Output of a DFT surrogate for real and hypothetical materials (not calculations).

formula	symmetry	functional	remark	result
SrSn$_{0.75}$Ge$_{0.25}$O$_3$/KTa$_{0.5}$Nb$_{0.5}$O$_3$ heterostructure on a (001) NaTaO$_3$ substrate	-	an ML model of a dielectric-dependent hybrid + spin-orbit coupling	this method failed a lab check	valence band lineup (first layer measured from the second layer) -0.26 eV
Fm-3m CdF2(111) on I41/amd YPO4(100)	-	ML-r2SCAN+rVV10	this method failed a lab check	interface separation energy 1.11 J/m^2
In$_{0.625}$Ga$_{0.375}$As/In$_{0.1875}$Al$_{0.8125}$P heterostructure on a (001) InP substrate	-	ML-HSE06 + spin-orbit coupling	this method failed a lab check	valence band lineup (first layer measured from the second layer) 0.59 eV
CuS$_2$Cl	No. 14	ML-r2SCAN+rVV10	-	formation energy from the elements -0.35 eV per atom